Crystal & Space group & System & Functional & Remark & Result \\
\hline
Al1 Fe1 Pt2(110) & Fm-3m & - & ML-BEEF-vdW, on RPBE's structures & - & H adsorption energy (BEEF-vdW) -0.3 eV \\
mullite-type Bi2Al4O9 (010) covered by rhombohedral RbDyO2 (10-14) & - & - & ML-r²SCAN+rVV10 with HSE06 band edges & 4f levels left out & valence band offset E_v(RbDyO2) − E_v(Bi2Al4O9) 0.8 eV \\
VGa4 & R-3m & (01-15) surface & ML-r²SCAN & - & WF 4.2 eV \\
Pd8Au2Sn & C2/m & - & ML-r²SCAN & - & bulk modulus B 173 GPa \\
PbSe2 (lead diselenide) & I4/mcm & - & ML-r²SCAN+rVV10 & - & bulk modulus B 55 GPa \\
monolayer α-In2Se3 (octahedral In down) on NiTe2 & - & - & ML-r²SCAN+rVV10 & - & unrelaxed interfacial cleavage energy 0.3 J m⁻² \\
Co4 Ga1 Ge4 In1 Rh4 & P1 & - & ML-r²SCAN & - & plasma frequency 2.3 eV \\
a-(La0.53Sc0.47)2O3 & - & - & ML-r²SCAN with HSE06's shift & a learned potential made the glass; this method failed a lab check & estimated Tauc gap 5.2 eV \\
MoPtP & Pnma & - & ML-r²SCAN & - & bulk resistivity at room temperature 92 μΩ cm \\
amorphous Hf48W25Al19La8 oxide & - & - & ML-r²SCAN with HSE06's shift & a learned potential made the glass; this method failed a lab check & estimated Tauc gap 4.3 eV \\
InAs0.9375P0.0625/In0.9375Ga0.0625As0.8125P0.1875 on InAs0.5625Sb0.4375(001) & - & - & ML-HSE06 with spin–orbit coupling & this method failed a lab check & valence band offset E_v(InAs0.9375P0.0625) − E_v(In0.9375Ga0.0625As0.8125P0.1875) 0.0 eV \\
K2WO4 (potassium tungstate) & C2/m & - & ML-HSE06 & - & static dielectric constant κ 6.4 \\
NaAc(SO4)2 & P-1 & - & ML-r²SCAN & - & conduction-band effective mass 0.5 m0 \\
Mg4 Mn1 O12 Sn3 & Cmcm & - & ML-HSE06 & - & high-frequency dielectric constant ε_∞ 3.9 \\
amorphous germanium-arsenic-antimony-tellurium (21 at.% Ge, 68 at.% As, 8 at.% Sb and 3 at.% Te) & - & - & ML-r²SCAN & a learned potential made the glass & static dielectric constant 20 \\
Ag4 Cd1 S7 Si2 & Cc & Ag–Cd antisite pair, charge: 0 & ML-r²SCAN & - & energy required to interchange two atoms on nearby lattice sites 0.1 eV \\